Estimates for ideal, clean interfaces

Fm-3m RbCl(100) on R-3m MgCN2(01-12)
functional: surrogate r²SCAN+rVV10
interfacial work of separation: 0.29 J/m2

Fd-3m LaPt2(100) on P63/mmc BaAgP(10-10)
functional: surrogate r²SCAN+rVV10
remark: this method failed a lab check: work of separation
interfacial work of separation: 1.73 J/m2

Pm-3m NdCd(110) on P6/mmm YbSi2(10-11)
functional: surrogate r²SCAN+rVV10
interfacial work of separation: 1.95 J/m2

Cmc21 Si2N2O(010) on R-3 NiTiO3(0001)
functional: surrogate r²SCAN+rVV10
interfacial work of separation: 2.18 J/m2

Pmmn Cu<sub>3</sub>Al (100) covered by Pmmn TaNi<sub>3</sub> (100)
functional: surrogate r²SCAN+rVV10
interfacial work of separation: 4.47 J/m2

I4<sub>1</sub>/amd YPO<sub>4</sub> (110) covered by Pm-3m ScAl<sub>3</sub> (111)
functional: surrogate r²SCAN+rVV10
remark: this method failed a lab check: work of separation
interfacial work of separation: 1.11 J/m2

Pnna BiTaO<sub>4</sub> (010) covered by P6<sub>3</sub>/mmc MoS<sub>2</sub> (0001)
functional: surrogate r²SCAN+rVV10
interfacial work of separation: 0.25 J/m2

P-3m1 Hf<sub>2</sub>N<sub>2</sub>S (01-11) covered by Fm-3m Cu (111)
functional: surrogate r²SCAN+rVV10
remark: this method failed a lab check: work of separation
interfacial work of separation: 1.5 J/m2

Fm-3m Co<sub>2</sub>MnSi (111) covered by P4/mbm Nb<sub>3</sub>Si<sub>2</sub> (100)
functional: surrogate r²SCAN+rVV10
interfacial work of separation: 4.7 J/m2

Fm-3m Pd (110) covered by P6<sub>3</sub>/mmc NiSb (10-11)
functional: surrogate r²SCAN+rVV10
interfacial work of separation: 3.29 J/m2

Fm-3m YSe (100) covered by I4/mmm Pt<sub>2</sub>Si (112)
functional: surrogate r²SCAN+rVV10
interfacial work of separation: 2.28 J/m2

Cmcm Gd<sub>3</sub>NbO<sub>7</sub> (100) covered by Fm-3m Cs<sub>2</sub>SnCl<sub>6</sub> (110)
functional: surrogate r²SCAN+rVV10
interfacial work of separation: 0.75 J/m2

Fm-3m Ag(110) on P-6m2 LiPd(10-10)
functional: surrogate r²SCAN+rVV10
interfacial work of separation: 2.91 J/m2

P4/mbm Ta<sub>3</sub>B<sub>2</sub> (100) covered by P6/mmm YSi<sub>2</sub> (10-10)
functional: surrogate r²SCAN+rVV10
interfacial work of separation: 3.43 J/m2

P4/mmm MnPt (001) covered by Pm-3m HoHg (100)
functional: surrogate r²SCAN+rVV10
interfacial work of separation: 3.2 J/m2

P4/mmm TiAl (001) covered by P6<sub>3</sub>/mmc Ti<sub>3</sub>Al (0001)
functional: surrogate r²SCAN+rVV10
interfacial work of separation: 4.38 J/m2

I4/mmm Pt<sub>2</sub>Si (112) covered by Pm-3m HoRh (111)
functional: surrogate r²SCAN+rVV10
interfacial work of separation: 3.45 J/m2

P63/mcm Zr5Ge3(0001) on P6/mmm AlB2(0001)
functional: surrogate r²SCAN+rVV10
interfacial work of separation: 3.63 J/m2

P63/mmc Ti(0001) on P-3m1 Sc2C(10-10)
functional: surrogate r²SCAN+rVV10
interfacial work of separation: 2.82 J/m2

F-43m NbFeSb (100) covered by F-43m ZnSe (100)
functional: surrogate r²SCAN+rVV10
interfacial work of separation: 1.75 J/m2

Fm-3m Pt(111) on Pmn21 WTe2(001)
functional: surrogate r²SCAN+rVV10
interfacial work of separation: 1.41 J/m2

Cmcm Y<sub>3</sub>Ge<sub>4</sub> (001) covered by P2<sub>1</sub>2<sub>1</sub>2 Pd<sub>7</sub>Se<sub>4</sub> (110)
functional: surrogate r²SCAN+rVV10
interfacial work of separation: 2.84 J/m2

P6<sub>3</sub>/mmc AuSn (10-11) covered by Pm-3m CoAl (110)
functional: surrogate r²SCAN+rVV10
interfacial work of separation: 2.55 J/m2

R3m NiS (11-20) covered by Immm Ti<sub>3</sub>B<sub>4</sub> (001)
functional: surrogate r²SCAN+rVV10
interfacial work of separation: 2.99 J/m2